Rough figures, taken from calculations and perturbed at random.

Based on approximate DFT-HSE06, the conduction band offset (Si0.5Ge0.5 less Si) for the interface of Si0.5Ge0.5 grown on (110) silicon (remark: the alloy is an ordered stand-in) is estimated at about -0.02 eV.
Next is v_Si-mediated As_Si diffusion in carborundum (SiC) (P6_3mc, 4H, charge state +1) (remark: The program warned of excitonic_instability at the lowest form or on the highest hop, so an electronic state may not be the lowest; At the highest saddle the closed shell isn't the lowest electronic state; If the spin changes on the way, to 2 unpaired electrons, the barrier in r2SCAN could be as low as 5.51 eV), where approximate DFT-r2SCAN puts the top of the highest hop in which the guest moves at about 6.19 eV.
Next is Pm-3m LiTl(110) on Fm-3m CeO2(111) (remark: this method failed a lab check: a barrier's change between two metals on one substrate), where approximate r2SCAN+rVV10 with HSE06 band edges puts the hole barrier at about 2.76 eV.
In the approximate r2SCAN+rVV10 with HSE06 band edges description of CdI2 on Cu2WS4 (remark: this method failed a lab check: barrier for holes), the hole barrier from the lower sheet into the upper is about 0.4 eV.
Checked the approximate DFT-r2SCAN unrelaxed work of separation for the a-ZrO2–crystalline Ta3Ti interface, with 4.5 interfacial O atoms per nm² (remark: a learned potential made the glass) and got about 3.9 J/m².
Within the approximate DFT-HSE06 approximation, the migration barrier (along [0 0 1]) for migration of the helium interstitial in silicon(IV) oxide (SiO2) (P3_221, α-quartz, charge state 0) takes the value about 0.32 eV.
At the approximate DFT-HSE06 level, the transition level below conduction band (+3/+1) for an antimony vacancy defect in zinc-blende gallium(III) antimonide (F-43m) (remark: v_Sb can rearrange into a lower defect; at or just beyond a band edge in HSE06) is 0.85 eV.
For a system consisting of the complex formed by sulfur incorporated on the nitrogen sublattice and a nitrogen vacancy defect in c-boron nitride (remark: S_N–v_N(0) can rearrange into a lower defect; S_N–v_N can rearrange into a lower defect), the approximate DFT-HSE06 transition level below conduction band (+1/0) is 2.3 eV.
In the approximate DFT-r2SCAN description of vacancy-mediated vanadium diffusion on the platinum sublattice in platinum (Pt) (Fm-3m, fcc) (remark: In r2SCAN the guest polarises the host, so that the supercell has 14 Bohr magnetons at the lowest form, and 4 at the saddle), the solute-vacancy binding energy (positive if they attract) is about 0.04 eV.
Density functional theory with approximate r2SCAN+rVV10 with HSE06 band edges puts the electron barrier for a rhombohedral Bi(01-12)/rhombohedral AlF3(10-14) stack (remark: this method failed a lab check: a barrier's change between two metals on one substrate) at about 1.7 eV.
The approximate DFT-r2SCAN data give the metastable transition level above valence band (+6/+5) for C on O's site next to Ti on Hf's site in monoclinic HfO2 (P21/c) (remark: C_O–Ti_Hf(+6) may not be converged) as 2.5 eV.
Result for the Se_Ge defect at film site 2 of Ge/a-Ti0.50Ge0.50 interface sample 1 (coordination environment: 3 Ti, 2 Ge), approximate r2SCAN (VASP, relaxed) level, shift of the electron barrier: -0.14 eV.
Property: migration barrier (along [0 0 1]); system: migration of the aluminum interstitial in zirconium(IV) silicate (ZrSiO4) (I4_1/amd, zircon-type, charge state +3); approximate DFT-r2SCAN value: about 0.30 eV.
Approximate r2SCAN (VASP, relaxed) predicts the segregation energy from the bulk for In for Si in plane 1 (site 1, with 1 Ti and 4 Si as neighbours) at a contact of amorphous Ti0.50Si0.50 on Si, sample 10 to be about -0.74 eV.
System: the interface of Si0.65625Ge0.21875Sn0.125 with Ge, strained to Si0.5Ge0.5 (110); functional: approximate HSE06 + spin-orbit coupling; hole barrier from the first layer into the second: -0.5 eV.
System: magnesium incorporated on the gallium sublattice in monoclinic gallium sesquioxide; functional: approximate DFT-HSE06; transition level above valence band (0/-1): about 0.6 eV.
In the approximate DFT-r2SCAN description of v_As-mediated P_As diffusion in boron monoarsenide (BAs) (F-43m, zinc-blende, charge state -1, unpaired electrons: 2) (remark: In r2SCAN the search met a form with two or more host atoms on other elements' sites, 4.1 eV under the path's top), the migration barrier (in all three dimensions) is about 6.23 eV.
